Predictions of a model fitted to DFT for materials that may not exist.

[ML-r2SCAN] Zr5Te4 on β-Ga2O3(100): interfacial energy σ = -2.59 J m⁻²
[ML-r2SCAN+rVV10] Ba4GeCo in P2/m: formation energy from the elements = -0.15 eV per atom
[ML-HSE06] Sn5Sb2Te2 in P-3m1: estimated bandgap = 0.00 eV
[ML-r2SCAN] amorphous SiO2–HfO2 dielectric stack incorporating a layer of Ga–Ti–O with cation fractions of 75% Ga and 25% Ti (remark: a learned potential made the glass; this method failed a lab check; the HfO2 is largely crystalline): threshold voltage shift ΔVth = 0.108 V
[ML-r2SCAN] cadmium gallate in P2_1: ion-clamped dielectric constant = 3.60
[ML-r2SCAN] Sc12NiGeBi2As5 in C2/m: electrical resistivity at 300 K = 105 μΩ-cm
[ML-r2SCAN+rVV10 with HSE06 band edges] Sb(01-12)/1L Bi2Te3 (remark: this method failed a lab check): n-type barrier height = -0.62 eV
[ML-HSE06] Bi6SiTe10(0001) surface in R-3m, from the bulk band edges: VBM depth below vacuum = 5.21 eV
[ML-r2SCAN+rVV10 with HSE06 band edges] CuZn(110)/SrMoO4(001) (scheelite structure) interface: n-type barrier height = 0.94 eV
[ML-r2SCAN] Ag2ZnTiS4 in Pc, at 300 K: isotope-pure lattice thermal conductivity (LTC) = 0.61 W m-1 K-1
[ML-r2SCAN with HSE06's shift] amorphous Bi26Ga10Se30Te34 (remark: a learned potential made the glass; this method failed a lab check): estimated Eg (Tauc) = 1.01 eV
[ML-r2SCAN+rVV10] amorphous Ta59N22Pb19 oxide (remark: a learned potential made the glass): ΔEf = -2.54 eV per atom
[ML-r2SCAN] amorphous SiO2–HfO2 dielectric stack incorporating a layer of W–Sc–O with cation fractions of 75% W and 25% Sc (remark: a learned potential made the glass; this method failed a lab check; the HfO2 is largely crystalline): threshold voltage shift ΔVth = -0.156 V
[an ML model of the study of a defect (r2SCAN, against HSE06's band edges)] ScNbN2 in P6_3/mmc, N_i center (remark: further charges may be stable): E_form (mid-gap Fermi level, growth conditions favoring the defect) = 4.96 eV
[ML-r2SCAN] amorphous Hf59Al37Ti4 oxide (remark: a learned potential made the glass): static dielectric constant = 15.7
[ML-r2SCAN+rVV10] BaZnSnSe4(001) surface in P-1, from the bulk band edges: VBM depth below vacuum = 4.68 eV
[ML-r2SCAN+rVV10 with HSE06 band edges] Cmcm DyCl3(021) on top of R-3m BaSiF6(11-20) (remark: 4f levels left out): valence-band edge of DyCl3 above that of BaSiF6 = 2.65 eV
[ML-r2SCAN] Ba5Bi2O10 in Cc: effective mass of electrons = 0.75 mₑ
[ML-r2SCAN with HSE06 band edges] YPd3 contact on diamond(110) (remark: this method failed a lab check): n-type barrier height = 4.12 eV
[ML-r2SCAN] Ca3Mg2TiH8C8O17 in R3m: formation energy from the elements = -1.74 eV per atom
[ML-r2SCAN] Cu5Nb4O15(10-1) surface in P-1, from the bulk band edges: VBM depth below vacuum = 6.46 eV
[ML-r2SCAN+rVV10 with HSE06 band edges] Pm-3m TaIr3(110)/P6_3/mmc CaIn2P2(10-10) Schottky contact (remark: this method failed a lab check): n-type barrier height = 1.32 eV
[ML-r2SCAN+rVV10] Y3As2P in Im-3m: compression modulus = 86 GPa
[ML-r2SCAN+rVV10] a-Si0.66Lu0.34O1.83 (remark: a learned potential made the glass): Young's modulus = 79 GPa
[ML-r2SCAN+U] Cu3MgGe2O8 in F-43m, Cu and Ge on each other's sites, charge: 0: energy required to interchange two atoms on nearby lattice sites = 2.29 eV
[ML-r2SCAN+U] Eu(BF4)2(11-1) surface in C2/c, from the bulk band edges: VBM depth below vacuum = 5.49 eV
[ML-HSE06] Na20V4P6O35 in C2/c: static dielectric constant ε0 = 8.2
[ML-r2SCAN] Na9Cu3AgP11 in P2_1: ε∞ (r2SCAN) = 8.1
[ML-r2SCANh] SrLa2O4 in Pnma: static dielectric constant ε0 = 29.4
[ML-r2SCAN+U] BaSr2Cr2NiSn2O12(010) surface in Pc, from the bulk band edges: VBM depth below vacuum = 5.75 eV
[ML-r2SCAN] a-HfO2/CuV3 interface, interfacial oxygen 2 nm⁻² (remark: a learned potential made the glass): rigid work of separation = 3.12 J m⁻²
[ML-r2SCAN] BaIrAl4(001) surface in Pmma: work function Φ = 2.06 eV